Values estimated by a neural network for materials that may not exist (not first-principles results):

Task: estimate the ML-r2SCAN+rVV10 result for amorphous C89B11 at 2.504 g/cm³ (remark: a learned potential made the glass).
Answer: Young's modulus 360 GPa

Task: estimate the ML-r2SCAN+rVV10 with HSE06 band edges result for a vacant calcium site (VCa) in CaSr<sub>2</sub>P<sub>2</sub> (Ibam) (Δμ at the growth limit of lowest defect ΔH<sub>f</sub>) (remark: further charges may be stable).
Answer: defect formation enthalpy with the Fermi energy at midgap 1.44 eV

Q: What does ML-r2SCAN give for a neutral vacant molybdenum site (VMo) in CoMoP (P-62m) (Mo-rich limit)?
A: The E<sub>form</sub> is 1.02 eV.

Task: estimate the ML-r2SCAN+D3 result for non-crystalline Ge<sub>33</sub>Te<sub>46</sub>Se<sub>21</sub> (remark: a learned potential made the glass).
Answer: energy of formation -0.01 eV atom⁻¹

Q: What does ML-r2SCAN give for Y2Al3 (P-3m1)?
A: The direction-averaged coefficient of linear thermal expansion (CLTE) at room temperature is 11.6 ppm/°C.

Task: estimate the ML-r2SCAN result for crystalline IrNi deposited on Al<sub>2</sub>O<sub>3</sub> (remark: a learned potential made the glass; this method failed a lab check).
Answer: effective workfunction Φ<sub>eff</sub> 5.13 eV

Q: What does ML-r2SCAN give for Yb3Ge5 on diamond(001)?
A: The γ<sub>int</sub> is 4.34 J m-2.

Q: What does ML-r2SCAN+rVV10 give for a film of cubic Li<sub>2</sub>S(111) on cubic ZnSe(110) (remark: this method failed a lab check)?
A: The ideal work of separation is 0.32 J m-2.

Task: estimate the ML-r2SCAN result for a-Co<sub>58</sub>B<sub>22</sub>Fe<sub>11</sub>Hf<sub>9</sub> (remark: a learned potential made the glass).
Answer: mass density 9.23 g/cm³

Task: estimate the ML-DD-RSH-CAM result for Co on Zn's site in Zn2GaPN4 (Pmn21) (remark: further charges may be stable).
Answer: acceptor level (0/−) above E<sub>v</sub> 4.02 eV

Q: What does ML-r2SCAN+rVV10 give for amorphous Si58Te23Zr19 oxide (remark: a learned potential made the glass)?
A: The mass density is 3.56 g/cm³.

Q: What does an ML model of the study of adsorption in HSE06+D4 (starting from r2SCAN's structures) give for InLaCuO<sub>4</sub>(001) (P2<sub>1</sub>2<sub>1</sub>2<sub>1</sub>)?
A: The fluorine adsorption energy E<sub>ads</sub> at the HSE06-D4 level is 0.18 eV.

Task: estimate the ML-r2SCAN result for Rb<sub>3</sub>OI (R3m).
Answer: m<sub>e</sub>* 0.37 m_e

Task: estimate the ML-HSE06 result for Zr<sub>2</sub>N<sub>2</sub>S(10-12) (P6<sub>3</sub>/mmc) (from the bulk band edges).
Answer: ionization potential (IP) 4.07 eV

Q: What does ML-r2SCAN give for Sn<sub>8</sub>TcTi<sub>3</sub> (P4/mmm)?
A: The K<sub>0</sub> is 91 GPa.

Task: estimate the ML-r2SCAN+rVV10 result for C<sub>13</sub>H<sub>11</sub>Br<sub>2</sub>NO (C2/c).
Answer: K<sub>0</sub> 12.4 GPa